Machine-learning estimates, not calculations

formula  method  remark  ideal work of separation [J/m2]
TaGe2(10-10) on Ga2Se3(010)  ML-estimated r²SCAN+rVV10  this method failed a lab check: work of separation  1.49
α-W(110) on RuO2(101)  ML-estimated r²SCAN+rVV10  -  4.69
Pb(110) on Ni3P(110)  ML-estimated r²SCAN+rVV10  -  1.62
R-3m RbNdO2(10-14) on P21/c La2SiO5(100)  ML-estimated r²SCAN+rVV10  -  1.17
LaSF(101) on Sr3Ti2O7(001)  ML-estimated r²SCAN+rVV10  -  0.63
tetragonal MoO2(100) on Bi2Se3O10(100)  ML-estimated r²SCAN+rVV10  this method failed a lab check: work of separation  0.53
BaMoO3(110) on AgGaS2(103)  ML-estimated r²SCAN+rVV10  this method failed a lab check: work of separation  1.31
WN(0001) on VB(010)  ML-estimated r²SCAN+rVV10  -  6.85
Hf2S(0001) on ZrSiO4(100)  ML-estimated r²SCAN+rVV10  this method failed a lab check: work of separation  2.12
PtSi(100) on YbSi2(11-20)  ML-estimated r²SCAN+rVV10  -  2.36
hexagonal YSi2(10-10) on Li(111)  ML-estimated r²SCAN+rVV10  -  1.95
Ti8C5(01-12) on Fe(110)  ML-estimated r²SCAN+rVV10  -  3.75